Surrogate-model predictions

| Crystal | Symmetry | System | Theory | Remark | Result |
|---|---|---|---|---|---|
| monoclinic HfO2 | P21/c | interstitial oxygen beside a Li_Hf substitution | ML-estimated HSE06 | - | binding energy (positive if they attract) (Li_Hf(-1) + O_i(0) → Li_Hf–O_i(-1)) 1.55 eV |
| 3C-SiC | - | Ba on Si's site next to N on Si's site | surrogate HSE06 | shallow levels aren't counted | thermodynamic +1/0 level above the valence band 0.84 eV |
| diamond cubic Si | - | complex of Ni substituting for Si and an extra Si atom between lattice sites at nearest-neighbour separation | ML-estimated HSE06 | shallow levels aren't counted | position of the 0/-1 level above the VBM 0.96 eV |
| α-Al2O3 | - | Li_Al-Mg_Al pair | estimated HSE06 | - | reaction energy gain for Li_Al(-2) + Mg_Al(-1) → Li_Al–Mg_Al(-3) -0.99 eV |